| crystal | theory | remark | φBp [eV] |
|---|---|---|---|
| ScAu contact to c-BN (001) | ML-r2SCAN with HSE06 band edges | this method failed a lab check | 2.63 |